Co2Sn (Pnma) was studied in ML-r²SCAN, quasi-harmonic to first order, where its mean linear thermal expansion at 300 K by r2SCAN equals 16.6 10⁻⁶/K.
Within ML-r²SCAN+rVV10, BiB (P2/m) is found to have a mean linear thermal expansion at 300 K of 11.0 ppm/K.
Within ML-r²SCAN, quasi-harmonic to first order, ScWP (P-3m1) is found to have a mean linear thermal expansion at 300 K by r2SCAN of 7.0 10⁻⁶/K.
Y8Si2BMo4Rh6 (C2/m) was studied in ML-r²SCAN, quasi-harmonic to first order, where its mean linear thermal expansion at 300 K by r2SCAN equals 8.0 10⁻⁶/K.
Within ML-r²SCAN, quasi-harmonic to first order, cobalt diboride (CoB2) (P6/mmm) is found to have a mean linear thermal expansion at 300 K by r2SCAN of 8.0 10⁻⁶/K.
Within ML-r²SCAN, quasi-harmonic to first order, C14H9ClN4O2 (P2_1) is found to have a mean linear thermal expansion at 300 K by r2SCAN of 21.0 10⁻⁶/K.
Gd2ZrO5 (Pnma) was studied in ML-r²SCAN, where its mean linear thermal expansion at 300 K equals 7.4 ppm/K.
BaSrCaP2 (Cmc2_1) was studied in ML-r²SCAN, quasi-harmonic to first order, where its mean linear thermal expansion at 300 K by r2SCAN equals 12.7 10⁻⁶/K.
Within ML-r²SCAN, TaTi9Co2 (P4_2/m) is found to have a mean linear thermal expansion at 300 K of 8.1 ppm/K.
Ni5Ge3 (P6_3/mcm) was studied in ML-r²SCAN, where its mean linear thermal expansion at 300 K equals 14.1 ppm/K.
CaTb4Nd2Ga2O13 (Pmmn) was studied in ML-r²SCAN, where its mean linear thermal expansion at 300 K equals 9.3 ppm/K.
Within ML-r²SCAN, quasi-harmonic to first order, Ca2Ir2Si2B (C2/m) is found to have a mean linear thermal expansion at 300 K by r2SCAN of 8.9 10⁻⁶/K.
Within ML-r²SCAN, quasi-harmonic to first order, Fe5Ga3Ge2 (Cmcm) is found to have a mean linear thermal expansion at 300 K by r2SCAN of 14.3 10⁻⁶/K.
Within ML-r²SCAN, Th4PdAu (I422) is found to have a mean linear thermal expansion at 300 K of 10.4 ppm/K.
Within ML-r²SCAN+rVV10, NaCuBeSnS4 (I-4) is found to have a mean linear thermal expansion at 300 K of 10.9 ppm/K.
Within ML-r²SCAN, quasi-harmonic to first order, Sr8Th9Sn6S12 (P-42m) is found to have a mean linear thermal expansion at 300 K by r2SCAN of 10.2 10⁻⁶/K.